Estimates, from a fitted model

Columns: ML-estimated Debye temperature θ_D [kelvin]; ML-estimated volume per atom [Å³]
YMn6CdSn6: 300, 19.22
Nb$_{2}$Ni$_{0.833}$Co$_{0.017}$Se$_{4}$: 260, 19.30
SiB5H11C0.75N2.25: 380, 9.70
ScMo$_{6}$Ge$_{6}$: 490, 15.58
BaGa$_{9}$Co$_{2}$: 310, 17.83
Na$_{0.1}$Sr$_{0.9}$Mn$_{3}$Ru$_{4}$Pd$_{12}$: 300, 15.43
LaPdP: 280, 20.8
Sr$_{2}$Ge$_{3}$As$_{2}$O$_{2}$: 250, 21.2
Ni$_{0.96}$Pd$_{0.04}$: 450, 11.10
Pd6V6C: 360, 13.43
CaPtS: 260, 19.83
AuGaGe (P4/nmm, No. 129): 200, 18.32
LuC$_{2}$Os$_{3}$: 320, 12.90
MgGeAs$_{2}$ (magnesium germanium diarsenide): 300, 24.3
HfRhP: 380, 14.92
Ru$_{0.162}$Rh$_{0.918}$Ge (P2$_{1}$3, No. 198): 350, 14.52
InPbSc: 210, 24.0
Ba$_{2}$HgS$_{4.94}$Te$_{0.06}$: 190, 27.7
YPRu: 370, 17.32
LiCu$_{3}$O$_{12}$Ru$_{4}$: 520, 9.93
Sr$_{2}$TeO: 210, 26.7
TmFe4Si8: 620, 13.23
NdMn4Al8 (I4/mmm): 480, 15.65
Au$_{0.2}$Pd$_{0.8}$Te$_{2}$: 200, 24.5